# Machine-learning estimates for known or invented materials (not simulated directly)

Crystal; Symmetry; Functional; Result
Hf5Si3/Si(100) contact, with interfacial Zn; -; ML-DFT-r2SCAN; interface energy per unit area 1.0 J/m^2
(010)-oriented Fr14Cs2P21Se3 surface; Fmmm, no. 69; ML-r2SCAN+rVV10; valence band maximum below the vacuum level 2.5 eV